ML-HSE06 hybrid DFT gives the InN (21-30) surface [P6_3mc] (from the bulk band edges) an ionisation energy of 5.68 eV.
ML-r2SCAN meta-GGA predicts that the AsInLiPZn (110) surface [Pmm2] (from the bulk band edges) has an ionisation energy of 4.50 eV.
ML-HSE06 hybrid DFT predicts that the Ga2GeSe (101) surface [I-42d] (from the bulk band edges) has an ionisation energy of 5.08 eV.
ML-HSE06 hybrid DFT predicts that the La2O2Se (0001) surface [P-3m1] (from the bulk band edges) has an ionisation energy of 4.93 eV.